Machine-learning estimates, not calculations

film of cubic TiN(100) on orthorhombic Sr₃As₄(110); estimated r2SCAN+rVV10 (remark: this method failed a lab check: work of separation); W_sep: 0.77 J/m2
P6222 NbSi2(10-10) on Fm-3m TaC(100); estimated r2SCAN+rVV10; W_sep: 2.48 J/m2
Pnma IrGe(101) on Fm-3m Co2FeAl(111); estimated r2SCAN+rVV10; W_sep: 3.82 J/m2
film of cubic LaPb₃(110) on cubic SrZrO₃(110); estimated r2SCAN+rVV10 (remark: this method failed a lab check: work of separation); W_sep: 1.13 J/m2
film of hexagonal NiSb(0001) on tetragonal RuO₂(110); estimated r2SCAN+rVV10; W_sep: 2.34 J/m2
P21/m Ir4Si5(001) on Pm-3n Mo3Si(111); estimated r2SCAN+rVV10; W_sep: 4.84 J/m2
film of hexagonal Os(10-10) on orthorhombic Sb₂Se₃(101); estimated r2SCAN+rVV10 (remark: this method failed a lab check: work of separation); W_sep: 1.99 J/m2
film of orthorhombic PdGe(111) on hexagonal Mn₅Ge₃(10-10); estimated r2SCAN+rVV10; W_sep: 2.25 J/m2
film of cubic BaF₂(110) on rhombohedral CaCN₂(01-12); estimated r2SCAN+rVV10; W_sep: 0.57 J/m2
film of tetragonal Mo₅Si₃(110) on tetragonal Ca₄Bi₂O(001); estimated r2SCAN+rVV10 (remark: this method failed a lab check: work of separation); W_sep: 1.34 J/m2
Pnma IrSi(011) on P63/mmc AuSn(10-10); estimated r2SCAN+rVV10; W_sep: 2.13 J/m2
I4/mmm WSi2(001) on Pm-3m NdHg(111); estimated r2SCAN+rVV10; W_sep: 2.68 J/m2